Machine-learning estimates, not calculations

- La2O3 (space group P-3m1), Pd in interstitial configuration in charge state +2, hexagonal: surrogate HSE06 diffusion barrier 1.49 eV
- SnO2 (space group P42/mnm), In_i, q = +1, rutile: surrogate r2SCAN migration barrier 0.61 eV
- wurtzite BeO, Y interstitial carrying total charge +3: estimated HSE06 migration barrier 1.96 eV
- β-Ga2O3, +6 state of Mo_i: ML-predicted r2SCAN activation energy for migration 1.97 eV
- ZnTe, N(i) in charge state +1, zinc-blende: ML-HSE06 migration barrier 0.92 eV
- GaN, Lu substituting Ga and migrating via a Ga vacancy, q = -3, wurtzite: ML-predicted HSE06 kinetic barrier to long-range diffusion 2.54 eV
- SiC (space group P63mc), +1 state of Fe on interstitial sites, 4H: ML-r2SCAN migration barrier 2.2 eV
- Si2N2O (space group Cmc21), C migration by the interstitial mechanism, orthorhombic, charge -2: estimated HSE06 migration enthalpy 2 eV
- θ-Al2O3, +1 state of mobile interstitial Pt: ML-estimated r2SCAN migration energy 0.62 eV
- CaF2 (space group Fm-3m), interstitial Re [+3], fluorite-type: surrogate r2SCAN migration barrier 2.24 eV
- HfO2, diffusing Ag interstitials, q = +2, polar orthorhombic: ML-estimated r2SCAN energy barrier for diffusion (excluding formation) 1.78 eV
- Ta (space group Im-3m), Na(Ta) diffusing via V(Ta), bcc: ML-predicted r2SCAN hopping barrier for long-range diffusion 1.05 eV
- Si (space group Fd-3m), Cl_int(-1), diamond-cubic: estimated r2SCAN hopping barrier for long-range diffusion 1.15 eV
- α-quartz SiO2, +3 state of P in interstitial configuration: estimated r2SCAN migration barrier 1.19 eV
- BAs, Pd_int in charge state 0, zinc-blende: ML-estimated HSE06 kinetic barrier to long-range diffusion 0.99 eV
- orthorhombic YF3, Hf(i), q = +2: ML-r2SCAN energy barrier for diffusion (excluding formation) 1.78 eV
- Y3Al5O12 (space group Ia-3d), migration of interstitial tin, garnet, charge +2: surrogate r2SCAN hopping barrier for long-range diffusion 1.12 eV
- GeO2 (space group P42/mnm), C migration by the vacancy mechanism, rutile, on O's site, paired with a vacancy of O, charge 0: surrogate r2SCAN hopping barrier for long-range diffusion 2.87 eV
- bixbyite In2O3, Mn atom at an interstitial site in the +1 charge state: ML-estimated HSE06 long-range migration barrier 0.8 eV
- YOF, interstitial As atoms with charge +1, rhombohedral: ML-estimated HSE06 long-range migration barrier 1.43 eV
- C (space group Fd-3m), interstitial Zn diffusion, diamond-cubic, charge +2: estimated HSE06 migration enthalpy 1.29 eV
- CdTe, Zr interstitial, q = +2, zinc-blende: ML-predicted r2SCAN activation energy for migration 1.18 eV
- bixbyite Y2O3, interstitial W, q = +1: ML-predicted r2SCAN diffusion barrier 1.89 eV
- wurtzite ZnO, diffusing Sc interstitials in the +3 charge state: estimated r2SCAN hopping barrier for long-range diffusion 1.1 eV